Estimated by a model fitted to DFT

P21/m Bi2In4S9(001) on R3c BiAlO3(11-20) by surrogate r2SCAN+rVV10 -> W_sep 0.96 J m-2
TaBO₄(110)/KCuO₂(010) interface by surrogate r2SCAN+rVV10 -> W_sep 0.29 J m-2
Nb-terminated Nb₂AlC(0001) with a Ga(010) overlayer by surrogate r2SCAN+rVV10 (remark: this method has passed no lab check, and failed one on pairs that react) -> W_sep 3.92 J m-2
Fm-3m Ni(111) on P21/c MoO2(10-1) by surrogate r2SCAN+rVV10 -> W_sep 1.79 J m-2
I-4 ZnIn2Te4(100) on P-43m Cu3TaTe4(100) by surrogate r2SCAN+rVV10 -> W_sep 0.62 J m-2
Nb₃Sn(110)/AgInTe₂(110) interface by surrogate r2SCAN+rVV10 (remark: this method failed a lab check: work of separation) -> W_sep 2.43 J m-2
Fm-3m TiN(100) on P213 PtAl(100) by surrogate r2SCAN+rVV10 -> W_sep 1.72 J m-2
Zr₅Al₃C(101̄0)/hexagonal MoS₂(0001) interface by surrogate r2SCAN+rVV10 (remark: this method failed a lab check: work of separation) -> W_sep 1.03 J m-2
Fm-3m GeTe(100) on R-3m Ca2AsI(10-14) by surrogate r2SCAN+rVV10 -> W_sep 0.56 J m-2
Zr₂Si(211)/RuAl(110) interface by surrogate r2SCAN+rVV10 -> W_sep 4.09 J m-2
CsPbF₃(100)/SiO₂(100) (I4̄2d) interface by surrogate r2SCAN+rVV10 -> W_sep 1.03 J m-2
MnIr(101)/LaRh₂(110) interface by surrogate r2SCAN+rVV10 -> W_sep 3.54 J m-2
PtGe(001)/fcc Co(100) interface by surrogate r2SCAN+rVV10 -> W_sep 3.02 J m-2
HfN(110) with a Tl(0001) overlayer by surrogate r2SCAN+rVV10 (remark: this method has passed no lab check, and failed one on pairs that react) -> W_sep 1.95 J m-2
Mo(111)/Ge(111) interface by surrogate r2SCAN+rVV10 (remark: this method failed a lab check: work of separation) -> W_sep 3.44 J m-2
YPt₃(110)/SrNbO₃(100) interface by surrogate r2SCAN+rVV10 -> W_sep 3.91 J m-2
IrSi(101)/CsPbF₃(100) interface by surrogate r2SCAN+rVV10 (remark: this method failed a lab check: work of separation) -> W_sep 0.9 J m-2
Ti₃AlC(110)/AgAlO₂(101̄0) interface by surrogate r2SCAN+rVV10 (remark: this method failed a lab check: work of separation) -> W_sep 3.49 J m-2
HfB₂(101̄1)/WSi₂(101) interface by surrogate r2SCAN+rVV10 -> W_sep 4.61 J m-2
Pnma Pt2Ge3(201) on P21/m Nb2Se3(10-1) by surrogate r2SCAN+rVV10 -> W_sep 0.97 J m-2
Pm-3m ScRh3(100) on Pm-3m TmMg(110) by surrogate r2SCAN+rVV10 -> W_sep 4.32 J m-2
Pm-3m CuAu3(111) on Pm-3m Ti3InN(111) by surrogate r2SCAN+rVV10 -> W_sep 3.57 J m-2
AgAuF₄(112)/Sr₂NI(0001) interface by surrogate r2SCAN+rVV10 -> W_sep 1.03 J m-2
I41md NbP(101) on Immm Na2PtO2(001) by surrogate r2SCAN+rVV10 (remark: this method failed a lab check: work of separation) -> W_sep 0.85 J m-2